Estimates for ideal, clean interfaces

Formula	Method	Remark	Work of separation W$_{sep}$ [J/m2]
K(110) on top of Mg$_{3}$Nb$_{6}$O$_{11}$(11$\bar{2}$0)	ML-r2SCAN+rVV10	this method failed a lab check: work of separation	1.12
Dy(0001) on top of NbB(001)	ML-r2SCAN+rVV10	-	3.6
Ni(100) on top of Mo$_{3}$Ga(100)	ML-r2SCAN+rVV10	-	5.12
Cu$_{3}$TaS$_{4}$(100) on top of hexagonal GaN(11$\bar{2}$0)	ML-r2SCAN+rVV10	-	1.2
MgPSe$_{3}$(0001) on top of AlNbO$_{4}$(001)	ML-r2SCAN+rVV10	-	0.24
film of CuAu(101) on W-terminated CuAl2-type W$_{2}$B(001)	ML-r2SCAN+rVV10	this method has passed no lab check, and failed one on pairs that react	4.17
Pm-3m TbHg(111) on Fm-3m Co(111)	ML-r2SCAN+rVV10	-	3.11
P4/nmm LaSF(001) on P42/mnm TiO2(110)	ML-r2SCAN+rVV10	-	0.51
TiTe$_{2}$(0001) on top of LuS(100)	ML-r2SCAN+rVV10	-	0.98
P63/mmc Ru(0001) on R-3m BaTiF6(11-20)	ML-r2SCAN+rVV10	this method failed a lab check: work of separation	0.53
P4/nmm HfSiS(001) on P42/mnm NiF2(100)	ML-r2SCAN+rVV10	this method failed a lab check: work of separation	0.43
Pnma MgB4(101) on F-43m GaN(100)	ML-r2SCAN+rVV10	-	4.14